Nb3N5(110) surface in Cmcm, orthorhombic; ML-r2SCAN+rVV10; ionization energy: 5.79 eV
Mn2Zn3Te4S in Imm2, orthorhombic, temperature: 300; ML-r2SCAN; mean lattice thermal conductivity with one isotope of each element at 300 K by the Boltzmann equation in r2SCAN: 7.6 W/(m K)
Bi3Cu3O11 in Pn-3, neutral O vacancy, O-rich; ML-r2SCAN; defect formation energy: 0.03 eV
non-crystalline silicon strontium gallium oxide (Sr/(Si+Sr+Ga) = 0.35, Ga/(Si+Sr+Ga) = 0.23); ML-r2SCAN (remark: a learned potential made the glass); static dielectric constant: 8.8